Neural-network predictions for real and hypothetical materials (not first-principles results)

Q: What does ML-r2SCAN+rVV10 with HSE06 band edges give for the hexagonal Nb5N6 (0001)/rhombohedral Al2O3 (01-12) interface (remark: this method failed a lab check)?
A: The Schottky barrier to the valence band is 4.84 eV.

Q: What does ML-r2SCAN+rVV10 with HSE06 band edges give for the tetragonal ZrAl3 (001)/tetragonal ZnGa2Te4 (100) interface (remark: this method failed a lab check)?
A: The Schottky barrier to the valence band is 0.55 eV.

Task: estimate the ML-r2SCAN+rVV10 with HSE06 band edges result for the tetragonal Zr2Ni (101)/orthorhombic GdGaO3 (100) interface (remark: this method failed a lab check; 4f levels left out).
Answer: Schottky barrier to the valence band 4.34 eV

Task: estimate the ML-r2SCAN+rVV10 with HSE06 band edges result for Cmcm Hf3AlN(001) on Fm-3m PbSe(100), fit 2 (remark: this method failed a lab check).
Answer: Schottky barrier to the valence band 0.47 eV

Task: estimate the ML-r2SCAN+rVV10 with HSE06 band edges result for the cubic V (111)/tetragonal KN3 (001) interface (remark: this method failed a lab check).
Answer: Schottky barrier to the valence band 3.06 eV

Q: What does ML-r2SCAN+rVV10 with HSE06 band edges give for Fd-3m MgCu2(110) on R-3c AlF3(10-14) (remark: this method failed a lab check)?
A: The Schottky barrier to the valence band is 7.70 eV.

Task: estimate the ML-r2SCAN+rVV10 with HSE06 band edges result for P-6m2 MoC(10-11) on Cmcm BaPdS2(110) (remark: this method failed a lab check).
Answer: Schottky barrier to the valence band 1.14 eV

Q: What does ML-r2SCAN+rVV10 with HSE06 band edges give for the hexagonal Nb4AlC3 (0001)/orthorhombic Bi2TeO5 (100) interface (remark: this method failed a lab check)?
A: The Schottky barrier to the valence band is 1.76 eV.

Q: What does ML-r2SCAN+rVV10 with HSE06 band edges give for the tetragonal WSi2 (001)/cubic LiF (100) interface (remark: this method failed a lab check)?
A: The Schottky barrier to the valence band is 6.14 eV.

Task: estimate the ML-r2SCAN+rVV10 with HSE06 band edges result for the hexagonal Mo2GaC (0001)/rhombohedral CaCN2 (01-12) interface (remark: this method failed a lab check).
Answer: Schottky barrier to the valence band 2.95 eV

Q: What does ML-r2SCAN+rVV10 with HSE06 band edges give for the hexagonal TaS2 (0001)/hexagonal Al5C3N (0001) interface (remark: this method failed a lab check)?
A: The Schottky barrier to the valence band is 0.45 eV.

Q: What does ML-r2SCAN+rVV10 with HSE06 band edges give for Im-3m Ta(100) on F-43m AlP(110) (remark: this method failed a lab check)?
A: The Schottky barrier to the valence band is 1.57 eV.

Task: estimate the ML-r2SCAN+rVV10 with HSE06 band edges result for the rhombohedral Ni3Se2 (10-11)/hexagonal BaAgSb (0001) interface (remark: this method failed a lab check).
Answer: Schottky barrier to the valence band -0.40 eV

Task: estimate the ML-r2SCAN+rVV10 with HSE06 band edges result for I4/mmm In(001) on P63/mmc Li3P(10-10) (remark: this method failed a lab check).
Answer: Schottky barrier to the valence band 1.12 eV

Q: What does ML-r2SCAN+rVV10 with HSE06 band edges give for the cubic Al (100)/orthorhombic Zn2SnO4 (010) [spinel (110)] interface (remark: this method failed a lab check)?
A: The Schottky barrier to the valence band is 2.93 eV.

Q: What does ML-r2SCAN+rVV10 with HSE06 band edges give for P63/mmc Ru(10-11) on Fm-3m MgO(100) (remark: this method failed a lab check)?
A: The Schottky barrier to the valence band is 3.21 eV.

Q: What does ML-r2SCAN+rVV10 with HSE06 band edges give for the cubic HfB12 (111)/cubic ZnSe (100) interface (remark: this method failed a lab check)?
A: The Schottky barrier to the valence band is 1.12 eV.

Task: estimate the ML-r2SCAN+rVV10 with HSE06 band edges result for the cubic NbN (100)/tetragonal SmSF (001) interface (remark: this method failed a lab check; 4f levels left out).
Answer: Schottky barrier to the valence band 2.38 eV

Q: What does ML-r2SCAN+rVV10 with HSE06 band edges give for P63/mmc Mg(0001) on R-3m NaInSe2(10-14) (remark: this method failed a lab check)?
A: The Schottky barrier to the valence band is 1.93 eV.

Task: estimate the ML-r2SCAN+rVV10 with HSE06 band edges result for P63/mmc Ti2AlC(0001) on P63cm YInO3(10-10) (remark: this method failed a lab check).
Answer: Schottky barrier to the valence band 3.46 eV

Q: What does ML-r2SCAN+rVV10 with HSE06 band edges give for the orthorhombic Pd3B (010)/InSe (0001) [P-6m2] interface (remark: this method failed a lab check)?
A: The Schottky barrier to the valence band is 1.09 eV.

Task: estimate the ML-r2SCAN+rVV10 with HSE06 band edges result for C2/m Nb2Se(001) on R-3c Al2O3(01-12) (remark: this method failed a lab check).
Answer: Schottky barrier to the valence band 4.50 eV

Q: What does ML-r2SCAN+rVV10 with HSE06 band edges give for the cubic VN (100)/cubic RbH (100) interface (remark: this method failed a lab check)?
A: The Schottky barrier to the valence band is 2.67 eV.

Task: estimate the ML-r2SCAN+rVV10 with HSE06 band edges result for the hexagonal Ti3Al (0001)/cubic Na2Se (110) interface (remark: this method failed a lab check).
Answer: Schottky barrier to the valence band 3.08 eV